ML estimates for real and hypothetical materials

ML-hybrid DFT (HSE06) gives fluorine at the sulfur position in PrInS3 (#62) (remark: further charges may be stable; 4f levels left out) a transition level above valence band (+1/0) of 1.91 eV.